README: all listed values are machine-learned estimates of what the stated method would give and should not be cited as calculations or measurements. Some random noise has been added.

Turning to the Be_Ge substitutional defect at the interface that Ge(100) forms with La (fcc) (remark: an idealized interface), the ML-estimated r²SCAN interface segregation energy amounts to about -1.0 eV.
The entry for the C-on-Si substitution at the interface that Si(100) forms with PtIn₂ (remark: an idealized interface) records the ML-estimated r²SCAN segregation energy (negative when the best interface site is more stable than a site inside the semiconductor) as -0.3 eV.
Evaluating the interface segregation energy for the Cl_i defect sitting between the HfMo₂ (relaxed from COD 1522747) film and the Si(110) surface (remark: an idealized interface) with ML-estimated r²SCAN gives -4.5 eV.
ML-estimated r²SCAN predicts the minimum segregation energy (interface minus semiconductor interior, at the most favourable site) for Mg at a site normally held by Ge in the interfacial region of IrGe (MnP type)/Ge(110) (remark: an idealized interface) to be -2.4 eV.
For the dopant segregation energy of the N_Si substitutional defect at the buried interface of VIr (relaxed from COD 2310206)-covered Si(100) (remark: an idealized interface), ML-estimated r²SCAN yields -3.2 eV.
For a system consisting of substitutional Te on the Si site at the Si(100) face beneath a layer of YCu₅ (relaxed from COD 2106139) (remark: an idealized interface), the ML-estimated r²SCAN dopant segregation energy (best interface site relative to the semiconductor interior, negative if the interface is preferred) is -1.8 eV.
Note that the ML-estimated r²SCAN bulk-to-interface segregation energy for the Ru_i defect in the interfacial region of a-Nb₀.₉Ti₀.₁O₂.₄₅/SiGe(100) (remark: an idealized interface; a learned potential made the glass) is about 0.6 eV.
